KIr in Pm-3m
functional: ML-HSE06
α_el: 10.4 Å³ per formula unit

scandium niobate in C2/c
functional: ML-HSE06
α_el: 8.6 Å³ per formula unit

As2U2O9 in Cc
functional: ML-HSE06
α_el: 23.8 Å³ per formula unit

Sr12PbS9O in C2/c
functional: ML-r²SCAN and r²SCAN+rVV10
α_el: 76 Å³ per formula unit

BiSi2InO6 in R3
functional: ML-HSE06
α_el: 16.4 Å³ per formula unit

Sr7ZnTi2O12 in R32
functional: ML-HSE06
α_el: 36.9 Å³ per formula unit

V9O22 in P1
functional: ML-r²SCAN+U and HSE06
α_el: 53.7 Å³ per formula unit

Fr6OBr4 in R-3c
functional: ML-r²SCAN and r²SCAN+rVV10
α_el: 44.4 Å³ per formula unit

Cs2NaYCl6 in Fm-3m
functional: ML-r²SCAN and r²SCAN+rVV10
α_el: 25.6 Å³ per formula unit

Ba4Ga2W3O15 in C2/m
functional: ML-r²SCAN
α_el: 42.5 Å³ per formula unit

cesium zirconate in C2/c
functional: ML-HSE06
α_el: 13.0 Å³ per formula unit

Ba4CeO6 in R-3c
functional: ML-r²SCAN
α_el: 26.6 Å³ per formula unit

MgBiF6 in R-3
functional: ML-HSE06
α_el: 9.0 Å³ per formula unit

Ba18SrTa6IrO36 in R-3c
functional: ML-HSE06
α_el: 77 Å³ per formula unit

P2Se2O9 in Cc
functional: ML-r²SCAN
α_el: 19.0 Å³ per formula unit

BaCa3C2S2O12 in R32
functional: ML-r²SCAN
α_el: 26.2 Å³ per formula unit